Machine-learning estimates, not calculations

Q: What does ML-predicted r2SCAN+rVV10 give for monoclinic NbSe3(10-1) on cubic LaH2(111)?
A: The ideal work of separation is 1.56 J/m2.

Task: estimate the ML-predicted r2SCAN+rVV10 result for cubic TbAs(100) on hexagonal TaS2(0001).
Answer: ideal work of separation 0.98 J/m2

Task: estimate the ML-predicted r2SCAN+rVV10 result for tetragonal Ti5Se4(100) on rhombohedral NiS(02-21).
Answer: ideal work of separation 1.21 J/m2

Q: What does ML-predicted r2SCAN+rVV10 give for Fd-3m ZnFe2O4(100) on Pmmm KAuO2(010)?
A: The ideal work of separation is 0.82 J/m2.

Task: estimate the ML-predicted r2SCAN+rVV10 result for cubic ThP(100) on hexagonal MnBi(10-10).
Answer: ideal work of separation 0.98 J/m2

Q: What does ML-predicted r2SCAN+rVV10 give for Pnma MoGe2(101) on P6/mmm HfB2(11-20)?
A: The ideal work of separation is 4.07 J/m2.

Q: What does ML-predicted r2SCAN+rVV10 give for tetragonal Cu2ZnSnS4(100) on orthorhombic CaTiO3(010)?
A: The ideal work of separation is 0.42 J/m2.

Task: estimate the ML-predicted r2SCAN+rVV10 result for Na(110) on LaPO4(001) (monazite structure) (remark: this method failed a lab check: a work of adhesion's change between two substrates).
Answer: ideal work of separation 0.65 J/m2

Q: What does ML-predicted r2SCAN+rVV10 give for TiN(001) on a PtCoO2(11−20) substrate (remark: this method has passed no lab check, and failed one on pairs that react)?
A: The ideal work of separation is 2.21 J/m2.

Task: estimate the ML-predicted r2SCAN+rVV10 result for cubic CoGa(110) on trigonal SiO2(01-11) (remark: this method failed a lab check: work of separation).
Answer: ideal work of separation 1.45 J/m2

Q: What does ML-predicted r2SCAN+rVV10 give for W(100) [Im-3m] on hexagonal Hf(10-10)?
A: The ideal work of separation is 5.6 J/m2.

Task: estimate the ML-predicted r2SCAN+rVV10 result for cubic InTe(100) on trigonal Ag2BaS2(10-11) (remark: this method failed a lab check: work of separation).
Answer: ideal work of separation 0.51 J/m2

Q: What does ML-predicted r2SCAN+rVV10 give for cubic Ra(100) on rhombohedral Ti8C5(0001)?
A: The ideal work of separation is 1.43 J/m2.

Task: estimate the ML-predicted r2SCAN+rVV10 result for P4132 Ta3Al2C(110) on R3m NiS(11-20).
Answer: ideal work of separation 3.69 J/m2

Q: What does ML-predicted r2SCAN+rVV10 give for I4/mmm Sm2O2Te(103) on I-42d AgAlSe2(101)?
A: The ideal work of separation is 0.81 J/m2.

Task: estimate the ML-predicted r2SCAN+rVV10 result for Fm-3m DyH2(110) on P63/mmc Ru2B3(10-10).
Answer: ideal work of separation 2.35 J/m2

Task: estimate the ML-predicted r2SCAN+rVV10 result for Nb(110) on a VN(110) substrate (remark: this method has passed no lab check, and failed one on pairs that react).
Answer: ideal work of separation 4.3 J/m2

Task: estimate the ML-predicted r2SCAN+rVV10 result for tetragonal HgCdTe2(001) [zincblende (100)] on cubic MgSe2(100).
Answer: ideal work of separation 0.47 J/m2

Task: estimate the ML-predicted r2SCAN+rVV10 result for cubic VH2(111) on hexagonal Ba4Ta2O9(0001) (remark: this method failed a lab check: work of separation).
Answer: ideal work of separation 0.35 J/m2

Q: What does ML-predicted r2SCAN+rVV10 give for monoclinic HfZrO4(102) [ferroelectric hafnia (210)] on rhombohedral CaCO3(10-11)?
A: The ideal work of separation is 1.55 J/m2.

Q: What does ML-predicted r2SCAN+rVV10 give for hexagonal Tm(0001) on monoclinic NbSb2(10-1)?
A: The ideal work of separation is 2.55 J/m2.

Q: What does ML-predicted r2SCAN+rVV10 give for rhombohedral As(0001) on orthorhombic ZrSi(010)?
A: The ideal work of separation is 0.75 J/m2.

Q: What does ML-predicted r2SCAN+rVV10 give for Ga(010) on Si-ended La2SiO5(010) (X1 oxyorthosilicate structure) (remark: this method failed a lab check: a work of adhesion's change between two substrates)?
A: The ideal work of separation is 0.79 J/m2.

Q: What does ML-predicted r2SCAN+rVV10 give for cubic YPd3(100) on cubic InP(110) (remark: this method failed a lab check: work of separation)?
A: The ideal work of separation is 2.41 J/m2.

Task: estimate the ML-predicted r2SCAN+rVV10 result for orthorhombic SrSn(111) on orthorhombic TcP3(100) (remark: this method failed a lab check: work of separation).
Answer: ideal work of separation 1.39 J/m2

Task: estimate the ML-predicted r2SCAN+rVV10 result for Fm-3m ThP(100) on P63/mmc YCuO2(11-20) (remark: this method failed a lab check: work of separation).
Answer: ideal work of separation 1.68 J/m2

Task: estimate the ML-predicted r2SCAN+rVV10 result for P-421c Pd4S(110) on I-42d ZnGeAs2(100) (remark: this method failed a lab check: work of separation).
Answer: ideal work of separation 2.46 J/m2

Q: What does ML-predicted r2SCAN+rVV10 give for Ag(001) on a KCl(110) substrate (remark: this method failed a lab check: a work of adhesion's change between two substrates)?
A: The ideal work of separation is 0.44 J/m2.

Task: estimate the ML-predicted r2SCAN+rVV10 result for hexagonal ZrNi3(0001) on cubic Pt(111).
Answer: ideal work of separation 4.56 J/m2

Task: estimate the ML-predicted r2SCAN+rVV10 result for tetragonal TiH2(101) on hexagonal Tb(10-10).
Answer: ideal work of separation 2.26 J/m2

Q: What does ML-predicted r2SCAN+rVV10 give for I4/m Ti5Se4(100) on P6/mmm NbAu2(11-20)?
A: The ideal work of separation is 1.84 J/m2.

Task: estimate the ML-predicted r2SCAN+rVV10 result for cubic ZrO2(111) on orthorhombic BaBr2(001).
Answer: ideal work of separation 0.58 J/m2